Li impurity in Pt at T = 600 K | ML-DFT-r2SCAN | Gibbs energy of GB segregation 0.02 eV
largely disordered MoTl in contact with a-ZrO2 | ML-DFT-r2SCAN (remark: a learned potential made the glass) | unrelaxed work of separation 0.95 J m-2
La2Ga3Te2 [P63/m] | ML-DFT-r2SCAN | bare plasma frequency ωpl 2.27 eV
FeCo3Si2BiPt7 [I4/mmm, No. 139], Pt_Bi + Bi_Pt antisite pair, charge: 0 | ML-DFT-r2SCAN | ΔE for site exchange of a nearby atom pair 1.65 eV